Output of a DFT surrogate for materials that may not exist.

[ML-r2SCAN+rVV10] Pt3Sn(111) on WO3(001) (monoclinic tungsten trioxide structure) (remark: this method failed a lab check): Young contact angle θY = 131 °
[ML-DFT (r2SCAN)] Li2UO2Cl4 (C2/c): splitting between the lowest and second-lowest conduction bands = 0.04 eV